orthorhombic indium oxyhydroxide in #31 was studied in ML-r2SCAN+rVV10 shifted to the HSE06 gap, where its predicted absorption onset energy minus bandgap equals 0.146 eV.

Within ML-DFT-r2SCAN, tetragonal La4Mn2Cd2GeAs4O6 in #115 is found to have an energy offset ΔE to the next same-spin valence band of 0.010 eV.

Within ML-DFT-r2SCAN, orthorhombic potassium peroxide in #71 is found to have an electron DOS mass mde of 1.08 m_0.

trigonal Ba2YCu2F11 in #145 was studied in ML-DFT-r2SCAN, where its predicted smallest valence-to-conduction band separation at the same k-point equals 1.93 eV.

rhombohedral Er5B2C5 in #160 was studied in ML-DFT-r2SCAN, where its bandwidth of hyperbolic dispersion equals 0.001 eV.

Within ML-DFT-r2SCAN, monoclinic Ru3CuSn4 in #6 is found to have a R at λ = 650 nm of 49.6 %.

Within ML-DFT-r2SCAN, trigonal CdTi2S4 in #164 is found to have a net spin moment of 0.003 μB per atom.

Within ML-r2SCAN with HSE06 band edges, Te on Mg's site in Mg2TeS in Cm (in the growth that favours it most) (remark: further charges may be stable) is found to have a defect formation energy ΔHD,q (q = +1, EF = EV) of 1.21 eV.

Within ML-DFT-r2SCAN, rhombohedral Sn4AuNi2 in #166 is found to have a N(EF) with SOC of 0.367 per eV per atom.

Cd3Sn2Sb2As4 in I-42d (at 300 K) was studied in ML-DFT-r2SCAN, where its heat-capacity-weighted anharmonic linewidth (% of frequency) equals 1.81.

cubic Ra2CoMoO6 in #225 (temperature: 300 K) was studied in ML-r2SCAN+U, where its ρc_v equals 2.49 MJ/(m³ K).

Within ML-HSE06 with spin–orbit coupling, Al0.5625Ga0.4375As/In0.25Ga0.75As0.5Sb0.5, strained to InP (001) is found to have a predicted band gap of the second layer of 0.518 eV.

Within ML-DFT-r2SCAN, rhombohedral Y9N in #166 is found to have a N(EF) of 0.75 per eV per atom.

monoclinic Rb2InSiPdSe5 in #15 was studied in ML-DFT-r2SCAN, where its bulk modulus B equals 23 GPa.

Within ML-DFT-r2SCAN, orthorhombic Ag47InS24 in #38 is found to have an E_coh with spin-orbit coupling of 3.02 eV atom⁻¹.

orthorhombic SrIrMgAl3 in #51 was studied in ML-DFT-r2SCAN, where its formation energy with SOC equals -0.54 eV atom⁻¹.

Within ML-DFT-r2SCAN, orthorhombic Ge6Co5Sn in #65 is found to have a N(EF) of 0.358 per eV per atom.

monoclinic Cs3K3Be5PtAu6 in #6 was studied in ML-DFT-r2SCAN, where its dimensionless Fröhlich coupling strength for electrons equals 1.77.

monoclinic RhZnSn4 in #12 was studied in ML-DFT-r2SCAN, where its maximum plasma frequency equals 4.96 eV.

cobalt aluminide (110)/titanium nitride (001) was studied in ML-r2SCAN+rVV10 (remark: this method failed a lab check), where its contact angle equals 101 °.

Within ML-DFT-r2SCAN, triclinic Sr3Zn6Fe3Cu in #2 is found to have a bandwidth of hyperbolic dispersion of 0.000 eV.

Within ML-DFT-r2SCAN, rhombohedral LaAlNiRh5 in #166 is found to have an unscreened intraband plasma energy of 3.33 eV.

cubic Ti3CoBa in #221 was studied in ML-DFT-r2SCAN, where its √⟨v_F²⟩ equals 2.55 ×10⁵ m/s.

Within ML-DFT-r2SCAN, monoclinic Ba6Y4Si50Ni5 in #14 is found to have a maximum plasma frequency of 2.76 eV.